## 1L-PdS2 in contact with Sb(01-12)
ML-r²SCAN+rVV10 with HSE06 band edges results
remark: this method failed a lab check
electron barrier: 0.48 eV